trigonal CaZn2As2(0001)/hexagonal CdS(0001)A stack by ML-r2SCAN+rVV10 with HSE06 band edges -> VBM of CaZn2As2 relative to CdS 1.50 eV
rhombohedral ZnPdF6(01-12)/rhombohedral RbErS2(0001) stack by ML-r2SCAN+rVV10 with HSE06 band edges (remark: 4f levels left out) -> VBM of ZnPdF6 relative to RbErS2 -2.92 eV
antifluorite Na2O(111)/Ga3NbSe4(100) [P-43m] stack by ML-r2SCAN+rVV10 with HSE06 band edges -> VBM of Na2O relative to Ga3NbSe4 -0.32 eV
hexagonal MoS2(0001)/tetragonal SrWO4(001) stack by ML-r2SCAN+rVV10 with HSE06 band edges -> VBM of MoS2 relative to SrWO4 2.61 eV
cubic FeSi(110)/cubic Si(110) stack by ML-r2SCAN+rVV10 with HSE06 band edges -> VBM of FeSi relative to Si -0.07 eV
cubic SrF2(111)/rocksaline MgMoN2(10-12) stack by ML-r2SCAN+rVV10 with HSE06 band edges -> VBM of SrF2 relative to MgMoN2 -6.11 eV
hexagonal ZnS(10-10) [4H polytype]/rhombohedral CuGaO2(01-12) stack by ML-r2SCAN+rVV10 with HSE06 band edges -> VBM of ZnS relative to CuGaO2 -0.50 eV
marcasite-type OsSb2(110)/monoclinic ScTaO4(110) stack by ML-r2SCAN+rVV10 with HSE06 band edges -> VBM of OsSb2 relative to ScTaO4 3.27 eV